Estimated by a model fitted to DFT

Task: estimate the surrogate HSE06 result for the Pd–K complex (Pd_{Si}–Kᵢ) in silicon (remark: shallow levels aren't counted).
Answer: transition level below conduction band (0/-1) 0.15 eV

Q: What does estimated r²SCAN give for Cl migration by the interstitial mechanism in HfSiO4 (space group I41/amd) (zircon-type, charge +3)?
A: The migration barrier is 1.6 eV.

Q: What does ML-HSE06 give for the As–Ti complex (As_{O}–Ti_{Hf}) in ferroelectric orthorhombic hafnium dioxide (remark: shallow levels aren't counted)?
A: The transition level above valence band (-2/-3) is 5.48 eV.

Task: estimate the ML-predicted HSE06 result for the Cl–Mn complex (Clᵢ–Mnᵢ) in 4H-silicon carbide.
Answer: binding energy (positive if they attract) (between neutral defects) 1.88 eV

Task: estimate the ML-estimated r²SCAN result for Cr interstitial migration in rutile stannic oxide (space group No. 136) (q=+1).
Answer: migration barrier 0.41 eV

Q: What does estimated HSE06 give for the Ge–O complex (Ge_{B}–O_{N}) in h-boron nitride (space group No. 194)?
A: The binding energy (positive if they attract) (between neutral defects) is 4.32 eV.

Q: What does ML-HSE06 give for Hf on Ga's site next to interstitial Li in wurtzite GaN (space group P63mc)?
A: The binding energy (positive if they attract) (Hf_Ga(+1) + Li_i(+1) → Hf_Ga–Li_i(+2)) is -0.39 eV.

Q: What does surrogate HSE06 give for the Be–Cu complex (Be_{C}–Cuᵢ) in diamond (carbon) (remark: shallow levels aren't counted)?
A: The transition level above valence band (0/-1) is 1.53 eV.

Task: estimate the estimated HSE06 result for the Mo–P complex (Mo_{La}–P_{La}) in A-lanthanum(III) oxide.
Answer: binding energy (positive if they attract) (Mo_La(-2) + P_La(-2) → Mo_La–P_La(-4)) 0.75 eV

Task: estimate the surrogate HSE06 result for Be on Ga's site next to Te on As's site in zinc-blende GaAs (space group F-43m).
Answer: binding energy (positive if they attract) (between neutral defects) 1.83 eV

Task: estimate the estimated HSE06 result for the In–Li complex (In_{Ga}–Li_{Ga}) in β-gallia.
Answer: binding energy (positive if they attract) (In_Ga(0) + Li_Ga(0) → In_Ga–Li_Ga(0)) 0.08 eV

Task: estimate the estimated r²SCAN result for Mo interstitial migration in tetragonal stannous oxide (space group No. 129) (q=+4).
Answer: migration barrier 1.2 eV